Surrogate-model predictions

Task: estimate the surrogate r²SCAN+rVV10 result for the triiron aluminide (100) (Fm-3m)/cadmium sulfide (100) (F-43m) interface (remark: this method failed a lab check: work of separation).
Answer: work of separation W_sep 2.29 J m⁻²

Task: estimate the surrogate r²SCAN+rVV10 result for the Cu3Au(111)/tugarinovite-type molybdenum dioxide (010) interface (remark: this method has passed no lab check, and failed one on pairs that react).
Answer: work of separation W_sep 1.09 J m⁻²

Q: What does surrogate r²SCAN+rVV10 give for the Mo3Ga(110) (Pm-3n)/silver(110) (Fm-3m) interface?
A: The work of separation W_sep is 3.33 J m⁻².

Q: What does surrogate r²SCAN+rVV10 give for Pm-3m Ni3Si(110) on I4/m Nb5Se4(100)?
A: The work of separation W_sep is 2.34 J m⁻².

Task: estimate the surrogate r²SCAN+rVV10 result for P42/nmc Nb4O5(100) on Im-3m Ta(100).
Answer: work of separation W_sep 4.26 J m⁻²

Q: What does surrogate r²SCAN+rVV10 give for Fm-3m RbI(110) on Cmc21 Si2N2O(110)?
A: The work of separation W_sep is 0.47 J m⁻².

Q: What does surrogate r²SCAN+rVV10 give for Al(111) on Hf-ended SrHfO3(010) (orthorhombic perovskite structure) (remark: this method failed a lab check: a work of adhesion's change between two substrates)?
A: The work of separation W_sep is 1.2 J m⁻².

Q: What does surrogate r²SCAN+rVV10 give for the cobalt distannide (100) (I4/mcm)/LuMg(111) (Pm-3m) interface?
A: The work of separation W_sep is 2.72 J m⁻².